# A fitted model's guesses for materials that may not exist (not calculations)

According to ML-r²SCAN+rVV10, the Ga-Mg-Tl compound Ga₂Mg₂Tl (space group Fd3̄m) has a bulk modulus of 50.1 GPa.